Estimates, from a fitted model

# ML-estimated lowest direct gap [electron volts]; ML-estimated average atomic volume [Å³]
S2Br 2.85 28.1
Sr5BaO6 5.10 17.68
Cs2Sb2AgI7Br2 2.04 41.5
Fd-3m Cu0.5Ag0.5In5S8 1.67 22.4
Sm3Fe3H2O10 2.49 11.21
Al0.9In0.1As 2.36 23.1
Tl3TaTe4 1.51 34.4
GdTlS2 (R-3m, #166) 2.39 26.2
Rb2Pt2S 1.92 27.7
Cd3Cl2O2 3.58 17.95
HgCs6O4 2.42 28.9
BiCrLiI7 1.44 36.0
MnS0.46Se0.54 2.50 22.1
GaAs0.94Sb0.06 1.35 23.0
Cu3GaS3 (P2_12_12_1, #19) 1.80 17.23
Pt3FeO6 0.74 11.25
W4Tl6O15 4.15 18.25
Sn0.2947Ge0.6877Te 0.28 28.8
CuLaZnSe3 (Pnma, #62) 1.87 23.1
CsBaSbS4 3.00 31.5
RhCs2C2 (P-3m1, #164) 2.07 28.7
SnCd3Na2As4 0.61 24.7
Ge0.04Sn0.96Te 0.10 31.5
Co7Ba8S21 1.05 22.7
Ba2Si0.6Ge0.4 0.33 38.5
Nb5Ca5O17 4.12 12.66
Cs2AgBiBr1.3I4.7 2.07 41.8
CaGeN2 4.43 13.22
NiGa2Te4 0.65 27.2
AlRbBr4 5.81 36.1
Mg3Mo3SO12 4.50 14.87
Ta0.5Hf0.1N0.5O1.9 3.49 14.09